Estimates from a network trained on simulations for possibly hypothetical materials:

[ML-r²SCAN+rVV10] ScN (001) with an Au (111) overlayer (remark: this method failed a lab check): work of separation = 1.34 J/m²
[ML-r²SCAN with HSE06 band edges] LaGe on top of c-BN (110) (remark: this method failed a lab check): electron barrier = 2.20 eV
[ML-HSE06 on a learned potential's paths] Ag₃Y₃TeS₈ [R-3m, no. 166], Ag vacancy migration, ion charge: 1, path: the easiest: migration barrier = 0.41 eV
[ML-r²SCAN+rVV10] BL MgPTe₃ (remark: this method failed a lab check): work of separation = 0.247 J/m²
[ML-r2SCAN] Rh₂PdAgSrBa [Pnma, no. 62]: plasma frequency = 2.60 eV
[ML-r²SCAN with HSE06 band edges] NiScSb [F-43m, no. 216], Hᵢ defect, growth conditions giving the lowest defect formation energy (remark: further charges may be stable): formation energy with Fermi level in mid gap = 1.62 eV
[ML-r²SCAN+D3] a-S-As-Sb (30 at.% As and 5 at.% Sb, balance S) (remark: a learned potential made the glass): predicted gap without tail states = 2.02 eV
[ML-RPBE] Cd₃Pd₂(113) slab [P2/m, no. 10]: adsorption energy of H by RPBE = -0.03 eV
[ML-r²SCAN+rVV10 with HSE06 band edges] CrB-type TaB (010) on a rhombohedral RbLaO₂ (10-14) substrate (remark: this method failed a lab check): electron barrier = 0.60 eV
[ML-r2SCAN] In₃MgLa₅(10-12) slab [P6₃/mcm, no. 193]: work function = 3.13 eV
[ML-HSE06 + spin-orbit coupling] Ga₀.₈₁₂₅In₀.₁₈₇₅As–GaP₀.₁₈₇₅As₀.₈₁₂₅ heterointerface, pseudomorphic on AlAs₀.₅P₀.₅(001) (remark: this method failed a lab check): hole barrier from the first layer into the second = 0.21 eV
[ML-HSE06 on a learned potential's paths] MgSe [F-43m], Se migration by the vacancy mechanism, charge: -2, path: the easiest: migration barrier = 1.34 eV
[ML-PBEsol] Ni₃Co₁₂Ga₄Ta₂O₃ [P4/mmm, no. 123]: phonon-limited resistivity at 300 K = 48 μΩ cm
[ML-HSE06] Ba2RuO6 [P-3m1]: predicted band gap = 1.50 eV
[ML-HSE06 + spin-orbit coupling] CdS₀.₄₃₇₅Se₀.₃₁₂₅Te₀.₂₅–InP₀.₆₈₇₅As₀.₃₁₂₅ heterointerface, pseudomorphic on InP(110) (remark: this method failed a lab check): hole barrier from the first layer into the second = -0.27 eV
[ML-r²SCAN+rVV10] Sb (0001)/single-layer WSSe (S side down): unrelaxed work of separation = 0.25 J/m²
[ML-r2SCAN] In4BiSb3 [P-43m]: bulk modulus = 41.3 GPa
[ML-r2SCAN] Na2Mo3C4 [P-1]: bulk modulus = 98 GPa
[ML-r²SCAN+rVV10 with HSE06 band edges] orthorhombic Ba₂ZnAs₂ (010)/hexagonal In₂Se₃ (10-10) heterointerface: valence offset (film less substrate) = 1.13 eV
[ML-r2SCAN] ScCo₇ [Im-3m, no. 229]: predicted band gap = 0.00 eV
[ML-r2SCAN] LiRuAlSi [F-43m], (111) surface: surface energy = 1.05 J/m²
[ML-HSE06 with spin-orbit coupling] K3TaCuSn5Ir [F-43m]: predicted band gap = 0.61 eV
[ML-HSE06] V₂Ti₆HfN₇ [Pm, no. 6]: predicted band gap = 0.00 eV
[ML-r2SCAN] Fe5Co6Ir9 [P63/mmc]: mean linear thermal expansion at 300 K = 9.2 ppm/K